Task: estimate the ML-DFT-r2SCAN result for Y2Mg8Ga3Fe (space group P4/nmm, tetragonal).
Answer: shear modulus 33.5 GPa

Q: What does ML-DFT-r2SCAN give for Mg18Ge4Ir3Ru6Rh3 (space group P4/mmm, tetragonal)?
A: The shear modulus is 64 GPa.

Task: estimate the ML-r2SCAN+rVV10 result for Cs2Ce2TeS3 (space group P3m1, trigonal).
Answer: shear modulus 20.3 GPa

Task: estimate the ML-DFT-r2SCAN result for Sc2YPd3 (space group Im-3).
Answer: shear modulus 31.2 GPa

Task: estimate the ML-r2SCAN+rVV10 result for Zr8P3Te4S (space group R-3m, rhombohedral).
Answer: shear modulus 63 GPa

Q: What does ML-r2SCAN+U give for Tl2Fe3Ti(PO4)6 (space group P1, triclinic)?
A: The shear modulus is 39.5 GPa.

Task: estimate the ML-DFT-r2SCAN result for RbHfVO5 (space group Pc, monoclinic).
Answer: shear modulus 34.2 GPa

Task: estimate the ML-r2SCAN+rVV10 result for Cs4Ag4Ge4Te3Se8 (space group P-1, triclinic).
Answer: shear modulus 7.6 GPa

Q: What does ML-DFT-r2SCAN give for Cu13Ga3 (space group P4/mmm, tetragonal)?
A: The shear modulus is 45.8 GPa.

Q: What does ML-DFT-r2SCAN give for BaAu2O4 (space group I4_1/amd, tetragonal)?
A: The shear modulus is 19.7 GPa.

Q: What does ML-DFT-r2SCAN give for RuAg2 (space group P21/c)?
A: The shear modulus is 46.7 GPa.

Task: estimate the ML-DFT-r2SCAN result for Sc2Zr2Th7C9 (space group R-3m, rhombohedral).
Answer: shear modulus 66 GPa

Task: estimate the ML-DFT-r2SCAN result for CaHf4Be7C8 (space group P-3m1).
Answer: shear modulus 190 GPa

Task: estimate the ML-DFT-r2SCAN result for YSiO3F (space group P-62c, hexagonal).
Answer: shear modulus 55 GPa

Q: What does ML-DFT-r2SCAN give for K2IrO3 (space group Pnma, orthorhombic)?
A: The shear modulus is 19.4 GPa.

Q: What does ML-DFT-r2SCAN give for Zr2ScTiTc8 (space group Pmmn, orthorhombic)?
A: The shear modulus is 58 GPa.

Task: estimate the ML-DFT-r2SCAN result for Sc6IrZn5 (space group Cmmm).
Answer: shear modulus 51 GPa

Task: estimate the ML-r2SCAN+rVV10 result for Ba2OsC2 (space group P2_12_12_1, orthorhombic).
Answer: shear modulus 21.1 GPa

Task: estimate the ML-DFT-r2SCAN result for MgInIr4N4 (space group P2_1/c, monoclinic).
Answer: shear modulus 112 GPa

Q: What does ML-DFT-r2SCAN give for Zr4Al2Pt3Au (space group P-6m2, hexagonal)?
A: The shear modulus is 53 GPa.

Q: What does ML-DFT-r2SCAN give for AlRhF6 (space group R-3, rhombohedral)?
A: The shear modulus is 52 GPa.

Task: estimate the ML-DFT-r2SCAN result for Zr3Nb (space group Pm-3n, cubic).
Answer: shear modulus 18.5 GPa

Task: estimate the ML-r2SCAN+rVV10 result for CuMg2GaSe4 (space group Cm, monoclinic).
Answer: shear modulus 19.2 GPa

Q: What does ML-r2SCAN+U give for ScAl(PO4)2 (space group C2/m)?
A: The shear modulus is 85 GPa.